KTcPO5 (P321); ML-HSE; volume: 14.0 Å³/atom